Surrogate-model predictions

## Yb3Si5 (10-11) deposited on Ta3AlC2 (0001)
estimated r2SCAN+rVV10 results
ideal work of separation: 3.54 J/m2

## Fd-3m ZrW2(110) on Fm-3m RbCl(110)
estimated r2SCAN+rVV10 results
remark: this method failed a lab check: work of separation
ideal work of separation: 0.75 J/m2

## R-3m RbTmS2(10-11) on P4/mmm K2PtCl4(111)
estimated r2SCAN+rVV10 results
ideal work of separation: 0.54 J/m2

## Bi2O3 (−101)/Zr (0001) interface
estimated r2SCAN+rVV10 results
remark: this method failed a lab check: a work of adhesion's change between two substrates
ideal work of separation: 4.05 J/m2

## Nb (110) deposited on RbErS2 (0001)
estimated r2SCAN+rVV10 results
remark: this method failed a lab check: work of separation
ideal work of separation: 0.27 J/m2

## Ta2Te3 (20-1) deposited on NiTe2 (0001)
estimated r2SCAN+rVV10 results
ideal work of separation: 0.33 J/m2

## LuRh2 (111) deposited on LaZn (110)
estimated r2SCAN+rVV10 results
ideal work of separation: 3.51 J/m2

## PdCoO2 (01-15) deposited on AlN (11-20)
estimated r2SCAN+rVV10 results
remark: this method failed a lab check: work of separation
ideal work of separation: 1.96 J/m2

## Fm-3m Ir(110) on Pm-3m TbMg(100)
estimated r2SCAN+rVV10 results
ideal work of separation: 5.02 J/m2

## TiAl3 (001) deposited on Si (111)
estimated r2SCAN+rVV10 results
remark: this method failed a lab check: work of separation
ideal work of separation: 2.97 J/m2

## TbHg (100) deposited on BaNb7O9 (001)
estimated r2SCAN+rVV10 results
ideal work of separation: 2.19 J/m2

## Pm-3m PrHg(110) on Pnma NdGaO3(110)
estimated r2SCAN+rVV10 results
remark: this method failed a lab check: work of separation
ideal work of separation: 1.76 J/m2

## TiAlN2 (001) [rock salt (100)] deposited on Ir3Si4 (100)
estimated r2SCAN+rVV10 results
ideal work of separation: 2.51 J/m2

## InGaP2 (112) [zincblende (110)] deposited on CdTe (110)
estimated r2SCAN+rVV10 results
ideal work of separation: 0.5 J/m2

## PdCoO2 (01-15) deposited on ZrGe (010)
estimated r2SCAN+rVV10 results
ideal work of separation: 3.61 J/m2

## Pnma SrZrO3(001) on Fm-3m RbF(100)
estimated r2SCAN+rVV10 results
ideal work of separation: 0.67 J/m2

## SmRh (111) deposited on rhombohedral CuAlO2 (11-20)
estimated r2SCAN+rVV10 results
remark: this method failed a lab check: work of separation
ideal work of separation: 2.08 J/m2

## R-3m PdCoO2(0001) on Pnma TiB(101)
estimated r2SCAN+rVV10 results
ideal work of separation: 5.92 J/m2

## YPO4 (100)/Pb (001) interface
estimated r2SCAN+rVV10 results
remark: this method failed a lab check: a work of adhesion's change between two substrates
ideal work of separation: 0.38 J/m2

## NdCd (110) deposited on Pt5Se4 (001)
estimated r2SCAN+rVV10 results
ideal work of separation: 2.39 J/m2

## I-42d CuAlSe2(110) on Pnma LaFeO3(100)
estimated r2SCAN+rVV10 results
ideal work of separation: 1.63 J/m2

## V3Si (111) deposited on V2AlC (0001)
estimated r2SCAN+rVV10 results
ideal work of separation: 4.63 J/m2

## TaB2 (10-11) deposited on Zn (0001)
estimated r2SCAN+rVV10 results
ideal work of separation: 1.77 J/m2

## Mo3B2 (100) deposited on FeGa3 (001)
estimated r2SCAN+rVV10 results
remark: this method failed a lab check: work of separation
ideal work of separation: 4.26 J/m2

## Pnma PtSi(101) on Fm-3m Co(100)
estimated r2SCAN+rVV10 results
ideal work of separation: 3.6 J/m2

## Mg (0001) deposited on La2BiO2 (101)
estimated r2SCAN+rVV10 results
ideal work of separation: 1.15 J/m2

## PbTi3O7 (100) deposited on BaF2 (110)
estimated r2SCAN+rVV10 results
ideal work of separation: 0.48 J/m2

## FeNi3 (111) deposited on TiTe2 (0001)
estimated r2SCAN+rVV10 results
ideal work of separation: 1.48 J/m2

## Ag2O3 (010) deposited on Ge (100)
estimated r2SCAN+rVV10 results
ideal work of separation: 5.26 J/m2

## Pb-terminated PbTiO3 (100)/Ta (110) interface
estimated r2SCAN+rVV10 results
remark: this method failed a lab check: a work of adhesion's change between two substrates
ideal work of separation: 1.58 J/m2

## Pt (100) deposited on Ag2SO4 (011)
estimated r2SCAN+rVV10 results
remark: this method failed a lab check: work of separation
ideal work of separation: 1.28 J/m2

## PdS (001) deposited on PtO2 (010)
estimated r2SCAN+rVV10 results
ideal work of separation: 1.21 J/m2